Output of a DFT surrogate for known or invented materials (not simulated directly).

We ran ML-r2SCAN meta-GGA on NaGaSe₂O₈ (#12) and found that its stabilisation energy of the electron polaron is 148 meV.
When ZnCaTl₂Br₆ (#148) is calculated with ML-r²SCAN+U+rVV10 shifted to the HSE06 gap, the threshold energy for direct absorption of 1 per micrometer is 4.60 eV.
When Mg₆Au₂Hf (#12) is calculated with ML-r2SCAN meta-GGA, the C_abs/V of a small sphere in water (400–700 nm) is 13.6 μm²/μm³.
We ran ML-r2SCAN meta-GGA on Zr₂Sc₂SrSb₂S (#139) and found that its magnetization M is 0.001 Bohr magnetons per atom.
We ran ML-r²SCAN+rVV10 on MgAgSiSe₄ (#74) and found that its elastic tensor component C44 is 20.8 GPa.
We ran ML-r2SCAN meta-GGA on Ni₉Mg₂Ge₈ (#55) and found that its wavelength of the dip in reflectivity is 417 nm.
We ran ML-r2SCAN meta-GGA on Sn3Ga2Al2 (C2/m) and found that its cell volume per atom is 24.5 A^3/atom.
When Mo₆EuBi₇O₃₀ (#148) is calculated with ML-r²SCAN+U, the cell volume per atom is 14.6 A^3/atom.